{"compound": "SrGa₂SnN₄", "space_group": "I4̄2m", "method": "ML-GW (G0W0 from r2SCAN)", "predicted band gap with SOC [eV]": 2.14}
{"compound": "MgZr(BO₃)₂", "space_group": "R3̄c", "method": "ML-HSE06", "predicted band gap with SOC [eV]": 6.28}
{"compound": "Cs₂MgGeTe₂S₂", "space_group": "P4̄2₁m", "method": "ML-HSEsol", "predicted band gap with SOC [eV]": 2.04}
{"compound": "SrRuFe₂F₈", "space_group": "Pmmm", "method": "ML-r2SCAN+U", "predicted band gap with SOC [eV]": 1.12}
{"compound": "Sc₃In₃HfTe₈", "space_group": "R3̄m", "method": "ML-r2SCAN+rVV10", "predicted band gap with SOC [eV]": 0.00}
{"compound": "Mg₅In₂", "space_group": "Ibam", "method": "ML-r2SCAN", "predicted band gap with SOC [eV]": 0.00}
{"compound": "Ni7SSb2", "space_group": "I4/mmm", "method": "ML-r2SCAN", "predicted band gap with SOC [eV]": 0.00}
{"compound": "Sc₄Cr₃In", "space_group": "P4/mmm", "method": "ML-r2SCAN", "predicted band gap with SOC [eV]": 0.00}
{"compound": "Na₃BiHg₂O₆", "space_group": "C2/m", "method": "ML-HSE06", "predicted band gap with SOC [eV]": 1.78}
{"compound": "Sr₁₂Al₂₃BiO₄₈", "space_group": "Cm", "method": "ML-HSE06", "predicted band gap with SOC [eV]": 4.40}
{"compound": "Cs₂Pt(OH)₆", "space_group": "P3̄", "method": "ML-r2SCAN+rVV10", "predicted band gap with SOC [eV]": 2.98}
{"compound": "LaCu₂GaCa", "space_group": "P4/nmm", "method": "ML-r2SCAN", "predicted band gap with SOC [eV]": 0.00}